Surrogate-model predictions

According to surrogate DFT-HSE06, Crᵢ-Sr(Hf) in baddeleyite-type HfO₂ has a binding energy (positive if they attract) (Sr_Hf(-2) + Cr_i(+2) → Sr_Hf–Cr_i(0)) of 1.42 eV.